A machine-learned model estimated all of the following values to approximate the stated functional; they are not calculations or measurements. Some random noise has been added.

For the defect-pair binding energy (all species neutral, positive for attraction) of the nearest-neighbour configuration of B on the Mo sublattice and an adsorbed O atom in monolayer MoSe2, ML-HSE06 yields about 1.9 eV.
This section concerns an interstitial Zr atom and the Cl-on-C substitution in adjacent positions in the 4H-SiC lattice, whose defect-pair binding energy (all species neutral, positive for attraction) in ML-HSE06 is 1.8 eV.
Next is Bi occupying one Be site directly beside the Bi_O substitutional defect in wurtzite BeO (remark: all defects neutral), where ML-HSE06 puts the pairwise binding energy at 3.2 eV.
Note that the ML-HSE06 defect-defect binding energy for the nearest-neighbour pair of F substituting for O and an extra Ni atom between lattice sites in ZnO (P63mc) (remark: all defects neutral) is about 0.3 eV.
Modelling Zn occupying one Ga site with the Ge_Ga substitutional defect as its nearest neighbour in GaSb (F-43m) with ML-HSE06, one finds that the defect binding energy (pair and separate parts all uncharged, positive means bound) is 1.43 eV.
Question: For an interstitial Sc atom paired with one Sc atom in an interstitial position at nearest-neighbour distance in bulk 2H-WSe2, what is the defect-pair binding energy (all species neutral, positive for attraction) in ML-HSE06? Answer: about 0.51 eV.
The ML-HSE06 prediction for the pair binding energy (neutral charge states, negative if unbound) of a complex of one Al atom in an interstitial position and P occupying one O site at nearest-neighbour separation in InGaZnO4 is 1.9 eV.
In the case of a single Ru interstitial taken up by a vacancy on the O sublattice in SnO2 (P42/mnm), the pair binding energy (energy of the isolated neutral defects minus that of the neutral pair) from ML-HSE06 is about 1.8 eV.
Next is W on the Al sublattice in the first coordination shell of the O monovacancy in rhombohedral LaAlO3, where ML-HSE06 puts the complex binding energy (sum of the two neutral formation energies minus that of the neutral pair) at 0.4 eV.
This section concerns the nearest-neighbour configuration of Sb occupying one As site and Pt at a site normally held by Ga in In0.5Ga0.5As, with In and Ga in alternate (001) planes (the real alloy is mostly random) (remark: all defects neutral), whose pairwise binding energy in ML-HSE06 is 0.18 eV.
The short answer is that the ML-HSE06 pairwise binding energy for the nearest-neighbour pair of one Ge atom in place of a host B atom and a vacancy on the B sublattice in cubic BN (remark: all defects neutral) is about 4.91 eV.
The ML-HSE06 value of the binding energy (cost of moving the two defects far apart, all species neutral) for AlN containing Sc on the Al sublattice and a single Ru atom replacing Al as nearest neighbours is 1.0 eV.
In ML-HSE06, the neutral-state binding energy associated with the nearest-neighbour configuration of one N atom in place of a host O atom and the Au interstitial in θ-Al2O3 is 2.0 eV.
Modelling In occupying one Ti site and substitutional Pt on the Ti site in adjacent positions in the anatase TiO2 lattice with ML-HSE06, one finds that the pair binding strength (energy by which the neutral pair lies below its separate neutral constituents) is about 0.20 eV.
For C substituting for S paired with one W atom in place of a host Mo atom at nearest-neighbour distance in bulk 2H-MoS2, we find the ML-HSE06 binding energy (neutral pair relative to its separate neutral parts, positive if bound) to be about 0.2 eV.
Modelling bixbyite Y2O3 containing the Mo interstitial and the H_O substitutional defect as nearest neighbours with ML-HSE06, one finds that the binding energy (separated minus paired, all defects neutral) is 2.99 eV.
